Rough figures, taken from calculations and perturbed at random.

The value we adopt for the approximate r²SCAN with HSE06 band edges electron barrier of Rh$_{2}$Si/CdZnTe$_{2}$ (001) (remark: this method failed a lab check: a barrier's change between two contacts on one III–V crystal; this method failed a lab check: a barrier's change between two nitrides or other such compounds on Si or Ge) is about 0.9 eV.
Note on the F$_{O}$-N$_{O}$ associate in zircon-type ZrSiO$_{4}$: binding energy (positive if they attract) (between neutral defects) with approximate HSE06 is about 3.6 eV.
With the approximate HSE06 functional, the segregation energy (from the interior of Al0.5Ga0.5As) for the Mn-for-Al or Mn-for-Ga substitution at the heterointerface of Al$_{0.5}$Ga$_{0.5}$As on (001)-oriented GaAs (1.56 x 10^14 cm^-2) works out to 0.0 eV.
According to approximate r²SCAN (VASP, relaxed), the shift of the electron barrier for B for Si in plane 3 (site 2, with 4 Si as neighbours) at a contact of amorphous Ti0.50Si0.50 on Si, sample 26 equals 0.31 eV.
For the transition level above valence band (-1/-2) of the V$_{Ga}$ defect in zinc-blende gallium monoarsenide (F$\bar{4}$3m) (remark: v_Ga can rearrange into a lower defect), approximate r²SCAN yields 0.18 eV.
The approximate r²SCAN with HSE06 band edges result for the hole barrier of IrSn$_{2}$/6H-SiC (0001) (remark: this method failed its lab check) is about 1.1 eV.
